Estimates, from a fitted model

Short answer: ML-estimated melting temperature of ordered ScAl1.5In1.5O6 is 2100 K.
In addition, the ML-estimated melting point T_m of LaZn0.8Cd0.2O3.15 is 1800 kelvins.